All results below come from a machine-learned surrogate that estimates what the named method would give; none is a calculation or measurement. Some random noise has been added.

The predicted pairing energy (isolated neutral defects minus neutral pair, positive if bound) for the 1NN complex of the Se_O substitutional defect with Ni at an interstitial site in hafnon, HfSiO4, using ML-predicted HSE06, is 0.3 eV.
For a system consisting of Sb substituting for O with an interstitial Pt atom as its nearest neighbour in α-quartz SiO2, the ML-predicted HSE06 neutral-pair binding energy (positive when the pair is more stable than its separate neutral parts) is about 5.08 eV.
We report the ML-predicted HSE06 pair stabilization energy (energy saved by combining two neutral defects into a neutral complex) for the 1NN complex of C occupying one O site with substitutional S on the O site in β-Ga2O3 as -0.24 eV.
For the neutral-pair binding energy (positive when the pair is more stable than its separate neutral parts) of a pair of adjacent defects in SiC (F-43m) comprising the Zn interstitial and one Sc atom in an interstitial position, ML-predicted HSE06 yields about 1.3 eV.
Checked the ML-predicted HSE06 pair stabilization energy (energy saved by combining two neutral defects into a neutral complex) for interstitial Na next to a single C atom replacing Se in zinc-blende ZnSe and got about 3.3 eV.
Note on an extra Cu atom between lattice sites and substitutional H on the O site side by side in Si2N2O: pair stabilization energy (energy saved by combining two neutral defects into a neutral complex) with ML-predicted HSE06 is 2.21 eV.
The ML-predicted HSE06 data give the pairing energy (isolated neutral defects minus neutral pair, positive if bound) for the Br_O substitutional defect adjacent to a vacancy left by a missing Zr atom in Hf0.5Zr0.5O2 in hafnia's polar orthorhombic form, with Hf and Zr in alternate (001) planes as 7.2 eV.
The neutral binding energy (referenced to the two isolated neutral defects, positive if pairing is favoured) obtained with ML-predicted HSE06 for In substituting for Cu immediately neighbouring the Cu monovacancy in Cu2O (Pn-3m) is 2.18 eV.
With exchange and correlation described by ML-predicted HSE06, the defect binding energy (pair and separate parts all uncharged, positive means bound) for the Au-on-W substitution next to an extra O atom on the monolayer in monolayer WSe2 is about 0.69 eV.
The entry for α-Al2O3 with an extra Nb atom between lattice sites sitting right next to the Si_O substitutional defect (remark: all defects neutral) records the ML-predicted HSE06 pairwise binding energy as 5.3 eV.
The value we adopt for the ML-predicted HSE06 neutral complex binding energy of the nearest-neighbour configuration of S on the O sublattice and Bi occupying one O site in ZnO (P63mc) is about -0.1 eV.
The predicted pairing energy (isolated neutral defects minus neutral pair, positive if bound) for monolayer MoS2 with an extra S atom on the monolayer sitting right next to Pt at a site normally held by Mo, using ML-predicted HSE06, is 1.22 eV.
Checked the ML-predicted HSE06 binding energy for Mn substituting for Al with an interstitial vanadium atom as its nearest neighbour in wurtzite AlN (remark: all defects neutral) and got about 2.41 eV.
